Crystal	Space group	Theory	Result
ordered ZnTe0.8Se0.2	No. 156	ML-r2SCAN and r2SCAN+rVV10	electronic part of the relative permittivity (ε_el) 7.35
Ba2MoO5 (barium molybdenum oxide)	No. 12	ML-r2SCAN meta-GGA	electronic part of the relative permittivity (ε_el) 3.37
In2AlTe3	C2/m	ML-HSE06 hybrid DFT	electronic part of the relative permittivity (ε_el) 8.01
SrNb2O6	C2/m	ML-r2SCAN+U	electronic part of the relative permittivity (ε_el) 3.89
Al1 Ca1 N3 O1 Tl2	No. 186	ML-r2SCAN meta-GGA	r2SCAN electronic dielectric constant 7.59
NiZr2O5 (nickel zirconium oxide)	No. 62	ML-HSE06 hybrid DFT	electronic part of the relative permittivity (ε_el) 4.69
V10ZnBi4O23	Pc	ML-r2SCAN+U and HSE06	electronic part of the relative permittivity (ε_el) 5.95
Ga3 Ge2 O14 Sb1 Sr3	No. 150	ML-r2SCAN meta-GGA	electronic part of the relative permittivity (ε_el) 3.27
La2MgTe4	I-4m2	ML-r2SCAN meta-GGA	electronic part of the relative permittivity (ε_el) 9.2
yttrium oxychloride	No. 129	ML-HSE06 hybrid DFT	electronic part of the relative permittivity (ε_el) 3.74
BaSm2O4 (barium samarium oxide)	No. 63	ML-r2SCAN meta-GGA	r2SCAN electronic dielectric constant 4.08
Na1 O12 Sb3 Sr4	No. 14	ML-r2SCAN meta-GGA	r2SCAN electronic dielectric constant 3.58